As a reference point, Ga₂Ag₂Sb₂S₃Br₈ has an ML-estimated mean atomic volume of 28.8 Å³.